Estimates for ideal, clean interfaces

Calculations on a film of La(111) on pseudobrookite-type Ta3N5(110) with estimated r2SCAN+rVV10 (remark: this method failed its lab check) yield a W_sep of 2.22 J/m².